ML-HSE predicts that orthorhombic magnesium zirconium manganese nitride (Mg<sub>3</sub>Zr<sub>6</sub>Mn<sub>3</sub>N<sub>17</sub>) [Pbcn, no. 60] has an estimated band gap of 1.19 eV.

ML-DD-r2SCANH with spin-orbit coupling gives triclinic AgIn<sub>8</sub>Al<sub>8</sub>NbO<sub>28</sub> [P-1, no. 2] an estimated band gap of 2.52 eV.

ML-HSE predicts that BiCu2O2(AsO4) [Pnma] has an estimated band gap of 3.52 eV.

ML-HSE predicts that tetragonal lithium indium bismuth antimonide (Li<sub>2</sub>In<sub>2</sub>BiSb) [P4/nmm, no. 129] has an estimated band gap of 0.00 eV.

ML-HSE gives monoclinic magnesium thorium tantalum nitride (Mg<sub>3</sub>Th<sub>2</sub>Ta<sub>2</sub>N<sub>8</sub>) [C2/m, no. 12] an estimated band gap of 1.64 eV.

ML-HSE gives Be2GeON2 [Cccm] an estimated band gap of 5.05 eV.

ML-HSE gives monoclinic InSi<sub>2</sub>Sb [Cc, no. 9] an estimated band gap of 0.78 eV.

ML-G0W0 with spin-orbit coupling predicts that tetragonal barium beryllium telluride (BaBe<sub>3</sub>Te<sub>4</sub>) [I-42m, no. 121] has an estimated band gap of 2.15 eV.

ML-HSE gives orthorhombic cesium indium magnesium telluride (CsInMgTe<sub>3</sub>) [Cmcm, no. 63] an estimated band gap of 1.53 eV.

ML-HSE gives triclinic Mo<sub>20</sub>H<sub>16</sub>N<sub>2</sub>O<sub>8</sub> [P-1, no. 2] an estimated band gap of 0.07 eV.

ML-HSE06 with spin-orbit coupling gives monoclinic SiSb [P2<sub>1</sub>/c, no. 14] an estimated band gap of 0.97 eV.

ML-HSE gives orthorhombic PbTe<sub>2</sub>O<sub>7</sub> [I2<sub>1</sub>2<sub>1</sub>2<sub>1</sub>, no. 24] an estimated band gap of 3.31 eV.

ML-HSE gives cubic ZrAlGa<sub>6</sub>AgS<sub>13</sub> [No. 216] an estimated band gap of 1.46 eV.

ML-HSE predicts that cubic TaTiCaSrO<sub>6</sub> [F-43m, no. 216] has an estimated band gap of 0.00 eV.

ML-HSE predicts that monoclinic calcium tin oxide (Ca<sub>2</sub>Sn<sub>3</sub>O<sub>8</sub>) [P2<sub>1</sub>/c, no. 14] has an estimated band gap of 3.99 eV.

ML-HSEsol predicts that Mg11Cd4GeTe16 [I-42m] has an estimated band gap of 1.60 eV.

ML-HSE gives cubic Ca<sub>2</sub>Sb<sub>2</sub>S<sub>7</sub> [Fd-3m, no. 227] an estimated band gap of 0.07 eV.

ML-HSE gives KNb3O6F3 [C2] an estimated band gap of 0.00 eV.

ML-HSE predicts that tetragonal Hf<sub>2</sub>GeSiO<sub>8</sub> [I-4m2, no. 119] has an estimated band gap of 6.73 eV.

ML-HSE gives orthorhombic yttrium gold selenide (Y<sub>4</sub>AuSe<sub>3</sub>) [Cmmm, no. 65] an estimated band gap of 0.00 eV.

ML-HSE predicts that triclinic yttrium hafnium oxide (YHfO<sub>3</sub>) [P1, no. 1] has an estimated band gap of 1.42 eV.

ML-G0W0 with spin-orbit coupling gives orthorhombic sodium cadmium selenide (Na<sub>2</sub>CdSe<sub>2</sub>) [Ibam, no. 72] an estimated band gap of 2.90 eV.

ML-HSE gives hexagonal tantalum vanadium boride (Ta<sub>2</sub>VB<sub>6</sub>) [P6/mmm, no. 191] an estimated band gap of 0.00 eV.

ML-DD-r2SCANH predicts that Rb2H7C4N3 [P1] has an estimated band gap of 7.57 eV.

ML-HSE predicts that Ca3P4O13 [P-1] has an estimated band gap of 7.42 eV.

ML-HSE predicts that monoclinic LiScBa<sub>2</sub>Zn<sub>4</sub>W<sub>2</sub>O<sub>24</sub>P<sub>4</sub> [C2, no. 5] has an estimated band gap of 4.92 eV.

ML-HSE gives hexagonal C<sub>4</sub>H<sub>12</sub>Cl<sub>4</sub>N<sub>2</sub>Pd [P6<sub>3</sub>/mmc, no. 194] an estimated band gap of 3.02 eV.

ML-HSE gives orthorhombic intermetallic Ni<sub>10</sub>W<sub>8</sub>Li<sub>29</sub> [Fmm2, no. 42] an estimated band gap of 0.00 eV.

ML-HSE gives orthorhombic lutetium tungsten oxide (Lu<sub>2</sub>W<sub>2</sub>O<sub>9</sub>) [Cmce, no. 64] an estimated band gap of 5.19 eV.

ML-HSE predicts that orthorhombic gold niobium antimonide (AuNbSb) [Cmcm, no. 63] has an estimated band gap of 0.00 eV.

ML-HSE predicts that rhombohedral intermetallic Cu<sub>3</sub>Fe<sub>8</sub>Sn [R3m, no. 160] has an estimated band gap of 0.00 eV.

ML-HSE predicts that rhombohedral La<sub>20</sub>Fe<sub>15</sub>Si<sub>20</sub>Ni<sub>2</sub>Ir<sub>3</sub> [R-3m, no. 166] has an estimated band gap of 0.00 eV.